At the ML-r2SCAN+rVV10 level, tetragonal barium titanium phosphide BaTiP in P4/nmm shows a dielectric loss factor ε″ at 633 nm wavelength of 7.
At the ML-DFT (r2SCAN) level, Cd8Ga4CuAg3S16 in Pnn2 shows a sub-bandgap reflectance of 0.18.
According to ML-DFT (r2SCAN), monoclinic Sr-Ag-Zn-Al compound Sr2AgZn6Al in C2/m has a ρ·λ of 20 ×10⁻¹⁶ Ω m².
At the ML-r2SCAN shifted to the HSE06 gap level, CsLiN2H4S2O6 in P-1 shows a direct optical absorption onset E_onset at 1 μm⁻¹ of 8.2 eV.
At the ML-DFT (r2SCAN) level, orthorhombic Mn3Mo3Sn2SrV4 in Pnma shows a reflectance (λ = 650 nm) of 54 %.
At the ML-DFT (r2SCAN) level, tetragonal Rh-Mg compound Rh4Mg in I4/m shows a stiffness coefficient c66 of 129 GPa.
At the ML-r2SCAN+rVV10 level, the bcc W(110)/SrS(100) interface shows an interfacial dipole energy of 2.8 eV.
At the ML-DFT (r2SCAN) level, AgHF4 in P-1 shows a phonon contribution to the Helmholtz free energy (T = 600 K) of -54 meV atom⁻¹.